Properties predicted by machine learning for real and hypothetical materials (not calculations)

Formula & Symmetry & Case & Method & Result \\
\hline
RbV(HPO3)2 & Cmc2_1 & T = 300 K & ML-r2SCAN+U & phonon frequency below which 90% of the heat is carried 271 cm-1 \\
Mg5InSn4 & P4/mmm & - & ML-r²SCAN & net magnetic moment μ 0.000 μB per atom \\
RbPO3 & P21/c & - & ML-r²SCAN & elastic tensor component C44 13.5 GPa \\
Na2UF6 & P-62m & T = 300 K & ML-r2SCAN+U & Γ_4ph as a percentage of Γ_total for heat-carrying phonons 14.0 \\